Values estimated by a neural network for real and hypothetical materials (not first-principles results).

We ran ML-r2SCAN+rVV10 on double-layer SiP₂S₆ (remark: this method failed a lab check) and found that its work of separation is 0.259 J/m².